trigonal Rb3Ta5O14 [No. 157]
functional: ML-DFT (r2SCAN)
formation energy from the elements: -2.95 eV per atom

triclinic Ca4Zn6Cu5O15 [No. 2]
functional: ML-DFT (r2SCAN)
formation energy from the elements: -1.71 eV per atom